Approximate values: calculated results with some random noise added.

For Co migration by the vacancy mechanism in Nb (Im-3m, bcc, on Nb's site, paired with a vacancy of Nb), approximate r2SCAN gives the activation energy for diffusion (Ea) as about 3.9 eV.
The approximate r2SCAN prediction for the activation energy for diffusion (Ea) of vacancy-mediated Sn diffusion on the Rh sublattice in metallic rhodium is about 3.37 eV.
Note that the approximate r2SCAN activation energy for diffusion (Ea) for vacancy-mediated Ag diffusion on the Pt sublattice in platinum is 1.84 eV.
For vacancy-mediated Zr diffusion on the Pt sublattice in platinum, the activation energy for diffusion (Ea) at the approximate r2SCAN level of theory is 2.05 eV.
With approximate r2SCAN, the activation energy for diffusion (Ea) for vacancy-mediated W diffusion on the Al sublattice in aluminium is about 2.64 eV.
Based on approximate r2SCAN, the activation energy for diffusion (Ea) for vacancy-mediated Ta diffusion on the Au sublattice in gold is estimated at about 1.79 eV.
Based on approximate r2SCAN, the activation energy for diffusion (Ea) for Ge migration by the vacancy mechanism in Ni (Fm-3m, fcc, on Ni's site, paired with a vacancy of Ni) is estimated at 2.85 eV.
We report the approximate r2SCAN activation energy for diffusion (Ea) for vacancy-mediated Sn diffusion on the Rh sublattice in metallic rhodium as 3.5 eV.
Q: What is the approximate r2SCAN activation energy for diffusion (Ea) for Sn migration by the vacancy mechanism in Nb (Im-3m, bcc, on Nb's site, paired with a vacancy of Nb)? A: 2.85 eV.
We report the approximate r2SCAN activation energy for diffusion (Ea) for vacancy-mediated Ta diffusion on the W sublattice in wolfram as about 5.7 eV.
We report the approximate r2SCAN activation energy for diffusion (Ea) for vacancy-mediated Au diffusion on the Ta sublattice in bcc elemental tantalum (Im-3m, #229) as 4.08 eV.
Next is Al migration by the vacancy mechanism in W (Im-3m, bcc, on W's site, paired with a vacancy of W), where approximate r2SCAN puts the activation energy for diffusion (Ea) at 5.60 eV.
For a system consisting of vacancy-mediated Ga diffusion on the Ru sublattice in elemental ruthenium, the approximate r2SCAN activation energy for diffusion (Ea) is 4.8 eV.
Going by approximate r2SCAN, the activation energy for diffusion (Ea) for Ta migration by the vacancy mechanism in Cu (Fm-3m, fcc, on Cu's site, paired with a vacancy of Cu) should be 1.88 eV.
Our approximate r2SCAN estimate of the activation energy for diffusion (Ea) for vacancy-mediated Re diffusion on the Ir sublattice in iridium is about 4.8 eV.
The entry for vacancy-mediated Mg diffusion on the Mo sublattice in molybdenum records the approximate r2SCAN activation energy for diffusion (Ea) as 5.15 eV.
In the case of vacancy-mediated Re diffusion on the Nb sublattice in columbium, the activation energy for diffusion (Ea) from approximate r2SCAN is about 3.91 eV.
